Estimated by a model fitted to DFT

crystal	functional	remark	work of separation W_sep [J/m²]
Fm-3m PbF2(110) on Fd-3m ZnGa2O4(110)	ML-r2SCAN+rVV10	-	1.06
Pm-3m TiIr3(110) on Pm-3n Nb3Sn(110)	ML-r2SCAN+rVV10	-	5.97
ZrO₂(100) (polar orthorhombic hafnia type) covered by AgMg(110)	ML-r2SCAN+rVV10	this method failed a lab check: a work of adhesion's change between two substrates	1.03
tetragonal MgF₂(101) on rhombohedral Sr₃P₂O₈(0001)	ML-r2SCAN+rVV10	-	0.63